Machine-learning estimates, not calculations

[ML-estimated HSE06] diamond-cubic Ge (space group Fd-3m, cubic), Li_i–P_Ge pair: pairing energy for Fermi energy at the valence band edge (positive if bound) = -0.38 eV
[ML-estimated HSE06] alpha-GaN, Lu_Ga–Ge_Ga pair: pairing energy for neutral defects (positive if bound) = 0.04 eV
[estimated HSE06] 3C-SiC (space group F-43m, cubic), Re_Si–Cl_Si pair (remark: shallow levels aren't counted): trap level Et − Ev (+/0) = 1.68 eV
[ML-estimated HSE06] wurtzite ZnO (space group P63mc, hexagonal), Ta_Zn–Mg_Zn pair: pairing energy for neutral defects (positive if bound) = 0.01 eV
[ML-predicted r2SCAN] orthorhombic Si2N2O (space group Cmc21, orthorhombic), interstitial Hf diffusion, q=+1: migration barrier = 1.07 eV
[ML-estimated HSE06] zinc blende ZnS (space group F-43m, cubic), F_i–F_S pair (remark: shallow levels aren't counted): trap level Et − Ev (0/2-) = 3.34 eV
[ML-predicted HSE06] c-Si, Fe_i–Pt_Si pair: pairing energy for Fermi energy at the valence band edge (positive if bound) = 0.28 eV
[surrogate HSE06] monoclinic InGaZnO4 (space group P2/m, monoclinic), Cr_i–As_O pair, modeled as an ordered alloy (remark: shallow levels aren't counted): trap level Et − Ev (8+/6+) = 0.32 eV
[ML-estimated HSE06] zinc blende GaAs (space group F-43m, cubic), Y_Ga–Sr_Ga pair (remark: shallow levels aren't counted): trap level Et − Ev (0/-) = 0.16 eV
[ML-estimated HSE06] cubic InP (space group F-43m, cubic), Ta_In–C_P pair (remark: shallow levels aren't counted): trap level Et − Ev (+/0) = 1.31 eV
[ML-HSE06] monoclinic HfO2 (space group P21/c, monoclinic), Mn_i–B_Hf pair: pairing energy for Fermi energy at mid-gap (positive if bound) = 2.33 eV
[ML-estimated HSE06] α-Al2O3 (space group R-3c, rhombohedral), Sn_Al–Ga_Al pair (remark: shallow levels aren't counted): trap level Et − Ev (-/3-) = 7.68 eV
[estimated HSE06] zinc blende BN, P_N–Cd_B pair: pairing energy for neutral defects (positive if bound) = 0.7 eV
[ML-predicted HSE06] cubic C (space group Fd-3m, cubic), Cl_i–Si_C pair: pairing energy for (Si_C-Cl_i)^{-} formed from Si_C^{0} + Cl_i^{-} (positive if bound) = 0.58 eV
[ML-HSE06] hexagonal La2O3, Mn_i–H_i pair: pairing energy for (H_i-Mn_i)^{0} formed from H_i^{-} + Mn_i^{+} (positive if bound) = 0.67 eV
[ML-estimated HSE06] wurtzite BeO (space group P63mc, hexagonal), C_i–Y_Be pair: pairing energy for (Y_Be-C_i)^{2+} formed from Y_Be^{+} + C_i^{+} (positive if bound) = -0.21 eV
[ML-HSE06] zinc blende AlAs (space group F-43m, cubic), Be_i–In_Al pair (remark: shallow levels aren't counted): trap level Et − Ev (2+/0) = 1.13 eV
[surrogate HSE06] rhombohedral LaAlO3, Fe_i–B_La pair: pairing energy for (B_La-Fe_i)^{4-} formed from B_La^{4-} + Fe_i^{0} (positive if bound) = 2.18 eV
[ML-HSE06] wurtzite AlN, Ti_Al–Si_N pair: pairing energy for neutral defects (positive if bound) = 2.44 eV
[ML-HSE06] rutile GeO2, P_O–B_Ge pair: pairing energy for (B_Ge-P_O)^{2+} formed from B_Ge^{-} + P_O^{3+} (positive if bound) = 3.25 eV
[ML-r2SCAN] zircon-type ZrSiO4 (space group I41/amd, tetragonal), interstitial Cl diffusion, q=+3: migration barrier = 1.34 eV
[surrogate HSE06] zinc blende GaP (space group F-43m, cubic), vacancy-mediated Ca diffusion on the Ga sublattice, q=-4: migration barrier = 2.28 eV
[ML-HSE06] CuAu-type InGaAs2, Ta_In–Nb_In pair, modeled as an ordered alloy (remark: shallow levels aren't counted): trap level Et − Ev (+/0) = 0.59 eV
[ML-predicted r2SCAN] garnet Y3Al5O12 (space group Ia-3d, cubic), interstitial C diffusion, q=+4: migration barrier = 1.45 eV